{"compound": "Al6Ga9P5O35", "space_group": "P-6m2", "method": "ML-r²SCAN", "average lattice thermal conductivity κL at 300 K without isotope scattering (Boltzmann transport equation, r2SCAN) [W/m·K]": 9.7}
{"compound": "Pb2GaTaO6", "space_group": "R3", "system": "temperature: 300", "method": "ML-r²SCAN", "average lattice thermal conductivity κL at 300 K without isotope scattering (Boltzmann transport equation, r2SCAN) [W/m·K]": 1.96}
{"compound": "RbGaO2", "space_group": "R-3m", "method": "ML-r²SCAN", "average lattice thermal conductivity κL at 300 K without isotope scattering (Boltzmann transport equation, r2SCAN) [W/m·K]": 6.6}
{"compound": "Li3MgMnN3", "space_group": "R-3", "system": "temperature: 300 K", "method": "ML-r²SCAN", "lattice thermal conductivity without isotope scattering [W/m·K]": 8.8}